According to ML-r2SCAN meta-GGA, Ni3Rh3Ta2 (space group Pmmm) has a bulk modulus of 261 GPa.

According to ML-r2SCAN+D3, GeTeSeS glass (atomic ratio Ge:Te:Se:S = 28:12:51:9) (remark: a learned potential made the glass) has a formation energy of -0.14 eV/atom.

At the ML-r2SCAN meta-GGA level, BiGeK (space group Cmcm) shows an estimated band gap of 0.18 eV.

At the ML-r2SCAN meta-GGA level, Ba2Cu7HgK3S8 (space group R-3) (at 300 kelvin) shows an isotopically pure lattice thermal conductivity of 0.64 W/(m K).